Estimates from a network trained on simulations for possibly hypothetical materials (not first-principles results)

We ran ML-r2SCAN on AlAuSr (P4/nmm) and found that its shear modulus is 19 GPa.

We ran ML-r2SCAN on Lu5Mg5Cu5Ag5O19 (C2) and found that its shear modulus is 51 GPa.

We ran ML-r2SCAN on Ag14Au16Cu2Hg4Zr (P4/nmm) and found that its shear modulus is 22 GPa.

We ran ML-r2SCAN on Co12Fe12Ga3Pt6Zn (Cmmm) and found that its shear modulus is 82 GPa.

When BaHfN2 (R3) is calculated with ML-r2SCAN, the shear modulus is 32 GPa.

When Ge6Sb10Sc20Ta5 (P222_1) is calculated with ML-r2SCAN+rVV10, the shear modulus is 57 GPa.

When BaHgKSb (F-43m) is calculated with ML-r2SCAN+rVV10, the shear modulus is 17 GPa.

When AsInNaSb3 (Pnma) is calculated with ML-r2SCAN, the shear modulus is 14 GPa.